Cs2CuBr4 in Pnma by ML-r2SCAN+U+rVV10 and HSE06 → static dielectric constant 6.5